# ML estimates (not first-principles results)

Compound & Method & Valence offset (film less substrate) [eV] \\
\hline
hexagonal BN(0001)/orthorhombic YCuS2(101) & ML-r²SCAN+rVV10 with HSE06 band edges & -1.11 \\
P63mc ZnS(0001)A [4H polytype] on P63/mmc MoSe2(0001) & ML-r²SCAN+rVV10 with HSE06 band edges & -1.60 \\